Machine-learning estimates, not calculations

According to ML-estimated HSE06, Cd on Ga's site next to interstitial Cu in cubic GaP has a binding energy at E_F = the conduction band's bottom of 0 eV. At the ML-predicted HSE06 level, the P_C-Cl_i pair in diamond shows a defect-pair binding energy for P_C(+1) + Cl_i(+1) → P_C–Cl_i(+2) of -1.18 eV. At the surrogate HSE06 level, a complex of Sb substituting for Ge and a Li atom at an interstitial site in diamond-cubic Ge (space group Fd-3m) shows a binding energy, neutral complex from neutral partners of -0.08 eV. According to ML-predicted HSE06, the nearest-neighbour configuration of Al occupying one Si site and one N atom in place of a host C atom in 3C-SiC has a complex binding energy for total charge 0 of 0.95 eV. At the surrogate HSE06 level, the S_O-H_i complex in theta-Al2O3 shows a binding energy with the Fermi level at the conduction band's bottom of 0.13 eV. According to ML-estimated HSE06, the Te_O substitutional defect paired with the Ni interstitial at nearest-neighbour distance in anatase TiO2 has a pair binding energy (Te_O(+2) + Ni_i(+2) → Te_O–Ni_i(+4)) of -0.08 eV. At the ML-estimated HSE06 level, a complex of one C atom in an interstitial position and a single Sn atom replacing Si at nearest-neighbour separation in β-Si3N4 shows an energy gain upon Sn_Si(0) + C_i(+2) → Sn_Si–C_i(+2) of 0.37 eV. At the estimated HSE06 level, one W atom in place of a host Mo atom adjacent to substitutional Al on the Mo site in bulk 2H-MoS2 shows a binding energy (Fermi level at mid-gap) of -0.09 eV. At the ML-HSE06 level, a single Na atom replacing Ca directly beside the Ti_Ca substitutional defect in alpha-CaF2 shows a binding energy evaluated at the conduction band's bottom of -0.27 eV. According to ML-estimated HSE06, an In atom occupying a Ga site next to a Li interstitial in β-Ga2O3 (space group C2/m) has a binding energy (Fermi level at the host's own trapped hole's level) of 0.03 eV. At the estimated HSE06 level, substitutional Cd on the Mg site immediately neighbouring the Be-on-Mg substitution in MgO (space group Fm-3m) shows a fixed-charge binding energy for Be_Mg(-1) + Cd_Mg(-1) → Be_Mg–Cd_Mg(-2) of 0.5 eV. According to estimated HSE06, a nitrogen atom at an interstitial site beside zinc replacing an aluminum atom in rhombohedral LaAlO3 has a binding energy with the Fermi level at the valence band's top of 0.37 eV. At the ML-predicted HSE06 level, Ti at a B site beside P on the N site in bulk hexagonal BN shows a neutral-state association energy of 0.5 eV. According to surrogate HSE06, a gallium atom occupying a hafnium site next to interstitial hydrogen in Hf0.5Zr0.5O2 in hafnia's polar orthorhombic form, with Hf and Zr in alternate (001) planes has a fixed-charge binding energy for Ga_Hf(-1) + H_i(+1) → Ga_Hf–H_i(0) of 0.61 eV. At the surrogate HSE06 level, a complex of a P atom occupying a Ga site and Zn in place of one Ga atom in zinc-blende GaAs shows a neutral binding energy of 1.25 eV. At the ML-estimated HSE06 level, P on Te's site next to Ta on Zn's site in ZnTe (space group F-43m) shows a pair binding energy at total charge 0 of 0.62 eV.